Compound  Functional  Remark  Hole barrier [eV]
orthorhombic Pt2Ge3 (100) deposited on orthorhombic Ca2Ga2O5 (010)  ML-r2SCAN+rVV10 with HSE06 band edges  this method failed a lab check  2.9
hexagonal magnesium (0001) deposited on monoclinic zinc metasilicate (010)  ML-r2SCAN+rVV10 with HSE06 band edges  this method failed a lab check  4.7
P213 CoSi(100) on Pnma SrZnO2(101)  ML-r2SCAN+rVV10 with HSE06 band edges  this method failed a lab check  2.9
tetragonal titanium trialuminide (101) deposited on orthorhombic strontium pyrotantalate (010)  ML-r2SCAN+rVV10 with HSE06 band edges  this method failed a lab check  4.4
cubic LaRh2 (110) deposited on cubic titanium nickel tin (110)  ML-r2SCAN+rVV10 with HSE06 band edges  this method failed a lab check  0.4
P63/mmc C(0001) on I4/mmm Ba2ZrO4(001)  ML-r2SCAN+rVV10 with HSE06 band edges  this method failed a lab check  0.9
tetragonal niobium arsenide (001) deposited on tetragonal tungsten trioxide (001)  ML-r2SCAN+rVV10 with HSE06 band edges  this method failed a lab check  2.5
rhombohedral LiPb (10-11) deposited on rhombohedral sodium bifluoride (01-12)  ML-r2SCAN+rVV10 with HSE06 band edges  this method failed a lab check  7.6
Fd-3m LaNi2(110) on R-3m KHoS2(0001)  ML-r2SCAN+rVV10 with HSE06 band edges  this method failed a lab check; 4f levels left out  2.6
β′-TaRu (101) deposited on tetragonal bismuth oxychloride (001)  ML-r2SCAN+rVV10 with HSE06 band edges  this method failed a lab check  3.6
Im-3m Nb(110) on P63/mmc MoTe2(0001)  ML-r2SCAN+rVV10 with HSE06 band edges  this method failed a lab check  0.7
hexagonal tungsten carbide (10-10) deposited on α-Mg3Sb2 (0001)  ML-r2SCAN+rVV10 with HSE06 band edges  this method failed a lab check  0.2